Estimates, from a fitted model

Columns: ML-estimated elastic stiffness constant C12 [GPa]; ML-estimated volume per atom [Å³]; ML-estimated highest optical phonon frequency [cm-1]; ML-estimated heat of formation [eV atom⁻¹]; ML-estimated incompressibility [GPa]
Mn0.98Mg0.0096Zn0.0004Ca0.01CO3 = 95, 10.34, 1434, -1.86, 111
Sm2Cr2Sn3C6 = 92, 14.74, 919, -0.14, 116
Ru0.75Au0.25 = 186, 14.41, 231, 0.17, 255
Ge0.5In0.5 = 36.3, 25.0, 187, 0.03, 48.5
Mn0.98Zn0.002Mg0.008Ca0.01CO3 = 95, 10.34, 1436, -1.86, 111
Ru0.73Zr0.27 = 180, 15.44, 236, -0.32, 228
Co2O = 129, 10.38, 467, -0.69, 163
LiTi3W3NO15 = 104, 12.35, 1102, -2.49, 113